| formula | symmetry | method | vibrational free energy (200 K) [meV/atom] |
|---|---|---|---|
| Cr₂CdIn₃PS₇ | P3m1 | ML-r2SCAN | 17.6 |
| Ba₃MgGe₂O₈ | C2/c | ML-r2SCAN | 42.2 |
| LiCu₂ReO₆ | R3m | ML-r2SCAN | 54.9 |
| TbMoO4Cl | Pnma | ML-r2SCAN | 46.0 |
| Fe₄RhPd₅ | C2/m | ML-r2SCAN | 6.9 |
| α-BeBr₂ | - | ML-r²SCAN+rVV10 | 14.1 |
| Mn₃GeSb₂₄S₄₀ | P-4b2 | ML-r²SCAN+rVV10 | 5.0 |
| Ba11Al12Te3O38 | P-3 | ML-r²SCAN+U | 58.6 |
| NaNi2IO6 | Fm-3m | ML-r2SCAN | 56.8 |
| RhSn2 | Fm-3m | ML-r2SCAN | -7.3 |
| YFeGe2 | Cmcm | ML-r2SCAN | 6.7 |
| La₃Bi₃As₂S₁₁ | Cc | ML-r²SCAN+rVV10 | 3.4 |
| Y₄Cd₃Ag₆Ge₃Se₅S₁₃ | Cm | ML-r²SCAN+rVV10 | 1.1 |
| Ti₃Al₈ | C2/m | ML-r2SCAN | 39.3 |
| BaSrBi2I2O4 | Cmcm | ML-r2SCAN | 8.0 |
| YGa₂O₄ | I4₁/a | ML-r2SCAN | 51.4 |
| Ba₂Ca₄Tl₃O₉F₃ | P4/nmm | ML-r2SCAN | 27.3 |
| Pa₈Sn₄Sb₃Te₉ | P-4m2 | ML-r²SCAN+rVV10 | -18.0 |
| Li2Tb2Nd2NbMoO12 | P-1 | ML-r2SCAN | 52.1 |
| Nd5Tl3N | P63/mcm | ML-r2SCAN | -20.0 |
| La4Ti9Co3Ag2 | P3m1 | ML-r2SCAN | 1.0 |
| Sr₂Al₂SnO₇ | P2₁ | ML-r2SCAN | 59.4 |
| CaSbF₇ | P-1 | ML-r2SCAN | 38.8 |
| HfN | Fm-3m | ML-r2SCAN | 44.7 |